Compound, Symmetry, Method, Shear modulus G [GPa]
Nb2MnGa3, R-3m, ML-r²SCAN, 101